# Estimates from a network trained on simulations

| Formula | Symmetry | Case | Functional | Ionization potential [eV] |
|---|---|---|---|---|
| LaAcO2(O2) | Cm, No. 8 | (001) facet | ML-r2SCAN meta-GGA | 4.97 |
| Ca2HfS4 | C2/m | (100) surface | ML-r2SCAN meta-GGA | 5.41 |